formula	theory	remark	result
β-(Al<sub>0.375</sub>Ga<sub>0.625</sub>)<sub>2</sub>O<sub>3</sub>/β-(Al<sub>0.625</sub>Ga<sub>0.375</sub>)<sub>2</sub>O<sub>3</sub>, (010) orientation, at the in-plane lattice constant of β-Al<sub>1.25</sub>In<sub>0.25</sub>Ga<sub>0.5</sub>O<sub>3</sub>	an ML model of a dielectric-dependent hybrid + spin-orbit coupling	this method failed a lab check	valence band discontinuity ΔE<sub>v</sub> (positive if higher in β-Al<sub>0.75</sub>Ga<sub>1.25</sub>O<sub>3</sub>) 0.09 eV
β-(Al<sub>0.25</sub>Ga<sub>0.75</sub>)<sub>2</sub>O<sub>3</sub>/β-(Al<sub>0.625</sub>Ga<sub>0.375</sub>)<sub>2</sub>O<sub>3</sub>, (001) orientation, at the in-plane lattice constant of β-Ga<sub>2</sub>O<sub>3</sub>	an ML model of a dielectric-dependent hybrid + spin-orbit coupling	this method failed a lab check	valence band discontinuity ΔE<sub>v</sub> (positive if higher in β-Al<sub>0.5</sub>Ga<sub>1.5</sub>O<sub>3</sub>) 0.21 eV
strontium zirconate/BaZr<sub>0.5</sub>Ge<sub>0.5</sub>O<sub>3</sub>, (001) orientation, at the in-plane lattice constant of PrScO<sub>3</sub>	an ML model of a dielectric-dependent hybrid + spin-orbit coupling	this method failed a lab check	valence band discontinuity ΔE<sub>v</sub> (positive if higher in SrZrO<sub>3</sub>) -0.24 eV
SrHf<sub>0.5</sub>Ti<sub>0.5</sub>O<sub>3</sub>/potassium tantalate, (001) orientation, at the in-plane lattice constant of Ba<sub>0.5</sub>Ca<sub>0.5</sub>TiO<sub>3</sub>	an ML model of a dielectric-dependent hybrid + spin-orbit coupling	this method failed a lab check	valence band discontinuity ΔE<sub>v</sub> (positive if higher in SrHf<sub>0.5</sub>Ti<sub>0.5</sub>O<sub>3</sub>) 0.06 eV
β-AlGaO<sub>3</sub>/β-(Al<sub>0.75</sub>In<sub>0.25</sub>)<sub>2</sub>O<sub>3</sub>, (−201) orientation, at the in-plane lattice constant of β-Al<sub>0.75</sub>Ga<sub>1.25</sub>O<sub>3</sub>	an ML model of a dielectric-dependent hybrid + spin-orbit coupling	this method failed a lab check	valence band discontinuity ΔE<sub>v</sub> (positive if higher in β-AlGaO<sub>3</sub>) -0.23 eV
YGa0.25Sc0.75O3/CaHfO3 on KNbO3(001)	an ML model of a dielectric-dependent hybrid + spin-orbit coupling	this method failed a lab check	valence band discontinuity ΔE<sub>v</sub> (positive if higher in YGa<sub>0.25</sub>Sc<sub>0.75</sub>O<sub>3</sub>) 0.48 eV
PbHf<sub>0.75</sub>Ti<sub>0.25</sub>O<sub>3</sub>/Sr<sub>0.5</sub>Pb<sub>0.5</sub>Sn<sub>0.5</sub>Ti<sub>0.5</sub>O<sub>3</sub>, (001) orientation, at the in-plane lattice constant of BaTiO<sub>3</sub>	an ML model of a dielectric-dependent hybrid + spin-orbit coupling	this method failed a lab check	valence band discontinuity ΔE<sub>v</sub> (positive if higher in PbHf<sub>0.75</sub>Ti<sub>0.25</sub>O<sub>3</sub>) 0.16 eV
strontium stannate/strontium zirconate, (001) orientation, at the in-plane lattice constant of KTa<sub>0.75</sub>Nb<sub>0.25</sub>O<sub>3</sub>	an ML model of a dielectric-dependent hybrid + spin-orbit coupling	this method failed a lab check	valence band discontinuity ΔE<sub>v</sub> (positive if higher in SrSnO<sub>3</sub>) -0.23 eV
BiAlO3/BiSc0.75In0.25O3 on KTaO3(001)	an ML model of a dielectric-dependent hybrid + spin-orbit coupling	this method failed a lab check	valence band discontinuity ΔE<sub>v</sub> (positive if higher in BiAlO<sub>3</sub>) -0.30 eV
β-Al1.5In0.5O3/β-Ga2O3 on β-AlGaO3(010)	an ML model of a dielectric-dependent hybrid + spin-orbit coupling	this method failed a lab check	valence band discontinuity ΔE<sub>v</sub> (positive if higher in β-Al<sub>1.5</sub>In<sub>0.5</sub>O<sub>3</sub>) -0.19 eV
lanthanum scandate/SrZr<sub>0.25</sub>Hf<sub>0.75</sub>O<sub>3</sub>, (001) orientation, at the in-plane lattice constant of KTaO<sub>3</sub>	an ML model of a dielectric-dependent hybrid + spin-orbit coupling	this method failed a lab check	valence band discontinuity ΔE<sub>v</sub> (positive if higher in LaScO<sub>3</sub>) 0.54 eV
K0.5Ag0.5SbO3/Sr0.5Pb0.5Hf0.5Ti0.5O3 on La0.5Bi0.5Al0.25Sc0.75O3(001)	an ML model of a dielectric-dependent hybrid + spin-orbit coupling	this method failed a lab check	valence band discontinuity ΔE<sub>v</sub> (positive if higher in K<sub>0.5</sub>Ag<sub>0.5</sub>SbO<sub>3</sub>) -0.61 eV